Surrogate-model predictions

BN (F-43m, no. 216), Pt interstitial migration, zinc-blende, singly positive by ML-estimated HSE06 → migration barrier 1.48 eV
theta-Al2O3 (C2/m, no. 12), complex formed by Mg replacing Al and a Ni interstitial defect by ML-predicted HSE06 → pairing energy (energy cost of separating the pair) for Fermi energy at the valence band edge 1.1 eV
zircon (ZrSiO4), complex formed by C replacing Si and Mg replacing Si by surrogate HSE06 (remark: shallow levels aren't counted) → ε(−/0) − Ev 1.58 eV
α-GaN, complex formed by Si replacing Ga and Ti replacing Ga by estimated HSE06 (remark: shallow levels aren't counted) → ε(+/2+) − Ev 2.35 eV
diamond (C), complex formed by a substitutional Ga impurity and a N interstitial defect by surrogate HSE06 → pairing energy (energy cost of separating the pair) for (Ga_C-N_i)^{×} formed from Ga_C′ + N_i^{•} 2.34 eV
Y2O3 (Ia-3, no. 206), Na–vacancy pair moving on the Y sublattice, bixbyite, net charge -5 by estimated r2SCAN → migration barrier 2.31 eV
wurtzite AlN, complex formed by W replacing Al and Zn replacing Al by ML-HSE06 → pairing energy (energy cost of separating the pair) for (W_Al-Zn_Al)′ formed from W_Al^{×} + Zn_Al′ 0.12 eV
4H-SiC, complex formed by a Cl interstitial defect and a Co interstitial defect by surrogate HSE06 → pairing energy (energy cost of separating the pair) for (Cl_i-Co_i)^{×} formed from Cl_i′ + Co_i^{•} 1.18 eV